Surrogate-model predictions

- LiCoO2(10-14) (R-3m)/Ba2MgWO6(100) (Fm-3m): ML-r2SCAN+rVV10 work of separation 2.38 J/m²
- Pm-3m SrTl(111) on Fm-3m K2Te(111): ML-r2SCAN+rVV10 (remark: this method failed a lab check: work of separation) work of separation 0.65 J/m²
- RbHoO2(10-14) (R-3m)/RbDyO2(10-14) (R-3m): ML-r2SCAN+rVV10 work of separation 1.55 J/m²
- CuAl(001) (C2/m)/YMg(100) (Pm-3m): ML-r2SCAN+rVV10 work of separation 3.11 J/m²
- Pt(001)/YSi(010) (CrB structure) interface: ML-r2SCAN+rVV10 (remark: this method has passed no lab check, and failed one on pairs that react) work of separation 4.44 J/m²
- Nb3S4(10-10) (P6_3/m)/PrHg(110) (Pm-3m): ML-r2SCAN+rVV10 work of separation 1.69 J/m²
- I4/mcm W2B(001) on Pnma CoB(210): ML-r2SCAN+rVV10 work of separation 5.66 J/m²
- Au(001)/Al2O3(01−12) (corundum structure) interface: ML-r2SCAN+rVV10 (remark: this method failed a lab check: a work of adhesion's change between two substrates) work of separation 0.87 J/m²